Machine-learning estimates, not calculations

{"formula": "3C-SiC", "sg": "F-43m", "case": "Pt on Si's site next to interstitial Li", "xc": "ML-estimated hybrid DFT (HSE06)", "binding energy (positive if they attract) (Fermi level at the valence band's top) [eV]": -0.02}
{"formula": "β-Ga2O3", "sg": "C2/m", "case": "interstitial K next to interstitial Li", "xc": "ML-hybrid DFT (HSE06)", "binding energy (positive if they attract) (between neutral defects) [eV]": -0.19}
{"formula": "m-HfO₂", "case": "Si-vacancy pair (SiO–VO)", "xc": "surrogate hybrid DFT (HSE06)", "remark": "shallow levels aren't counted", "transition level above valence band (0/-1) [eV]": 4.69}
{"formula": "diamond cubic Si", "case": "complex formed by a substitutional Pd atom and an interstitial vanadium atom", "xc": "estimated hybrid DFT (HSE06)", "binding energy (positive if they attract) (Pd_Si(0) + vanadium_i(+1) → Pd_Si–vanadium_i(+1)) [eV]": 1.26}